A fitted model's guesses (not simulated directly):

melt-quenched amorphous SiLaTaOx (Si:La:Ta = 69:22:9) was studied in an ML model of a learned potential, where its specific mass equals 3.61 g/cm^3.
Within an ML model of a learned potential, melt-quenched amorphous Al–Ge–Sb–S (8 at.% Al, 24 at.% Ge, 60 at.% Sb and 8 at.% S) is found to have a specific mass of 5.34 g/cm^3.